Values estimated by a neural network for materials that may not exist.

Crystal	Symmetry	Functional	Conduction-band effective mass [mₑ]
Cs3K3Zn2In6I4Cl12	P2/m	ML-r2SCAN+rVV10	0.70